# Output of a DFT surrogate for materials that may not exist (not first-principles results)

[ML-DFT (r2SCAN)] Ba2AlGe (P21/m, #11): electron-phonon resistivity at 300 K = 142 μΩ cm
[ML-DFT (r2SCAN)] Eu2Si4C5 (R-3m, #166): electron-phonon resistivity at 300 K = 51 μΩ cm